Machine-learning estimates, not calculations

At the ML-r2SCAN level, chromium interstitial migration in tetragonal ZrO2 (P4_2/nmc, tetragonal) (q = +2) shows a migration barrier of 1.75 eV. At the surrogate r2SCAN level, tungsten interstitial migration in rutile TiO2 (P4_2/mnm, tetragonal) (q = +2) shows a migration barrier of 1.95 eV.